Estimates for ideal, clean interfaces

formula, method, remark, result
Ir(111)–molybdenum disilicide-structured WSi₂(001) interface, ML-r²SCAN+rVV10, "this method has passed no lab check, and failed one on pairs that react", work of separation (WoS) 4.69 J m⁻²
Nb₃B₂(100) on Hf(101̄0), ML-r²SCAN+rVV10, -, work of interfacial separation 4.59 J m⁻²